Formula, Functional, Remark, Result
glassy Si21.1La11.3Ti2.8O64.8, ML-r2SCAN, a learned potential made the glass, estimated Eg including tail states 3.68 eV
amorphous Sr51S49 oxynitride with 26% N, ML-HSE06, a learned potential made the glass, estimated Eg including tail states 4.13 eV
"glassy germanium-antimony-tellurium-sulfur (20 at.% Ge, 33 at.% Sb, 7 at.% Te and 40 at.% S)", ML-HSE06, a learned potential made the glass, estimated band gap (tail states excluded) 1.72 eV
glassy AsS9, ML-HSE06, a learned potential made the glass, estimated band gap (tail states excluded) 3.14 eV
glassy La18.5Si16.1Y5.6O43.1N16.8, ML-HSE06, a learned potential made the glass, estimated Eg including tail states 4.08 eV
amorphous Mg42Al31Si27 oxide, ML-r2SCAN, a learned potential made the glass, estimated Eg including tail states 4.07 eV
"glassy germanium-tellurium-sulfur (41 at.% Ge, 10 at.% Te and 49 at.% S)", ML-HSE06, a learned potential made the glass, estimated band gap (tail states excluded) 2.17 eV
amorphous Si77Sc13Ti10 oxynitride with 33% N, ML-HSE06, a learned potential made the glass, estimated Eg including tail states 3.36 eV
amorphous Sc48Si36Al16 oxide, ML-r2SCAN, a learned potential made the glass, estimated Eg including tail states 4.25 eV
glassy Sr-doped Ga2O3 (19 cation % Sr), ML-r2SCAN, a learned potential made the glass, estimated Eg including tail states 3.28 eV
amorphous Ga7Si8S85, ML-HSE06, a learned potential made the glass, estimated band gap (tail states excluded) 2.88 eV
amorphous As95Sc5 oxynitride with 33% N, ML-HSE06, a learned potential made the glass, estimated Eg including tail states 3.24 eV
"glassy aluminum-arsenic-selenium (7 at.% Al, 22 at.% As and 71 at.% Se)", ML-HSE06, a learned potential made the glass, estimated band gap (tail states excluded) 2.13 eV
glassy Al22.5Ta15O45N17.5, ML-HSE06, a learned potential made the glass, estimated Eg including tail states 3.65 eV
amorphous In58Ge42 oxynitride with 15% N, ML-r2SCAN, a learned potential made the glass, estimated Eg including tail states 2.36 eV
"glassy germanium-selenium-sulfur (32 at.% Ge, 25 at.% Se and 43 at.% S)", ML-r²SCAN+D3, a learned potential made the glass, estimated band gap (tail states excluded) 2.02 eV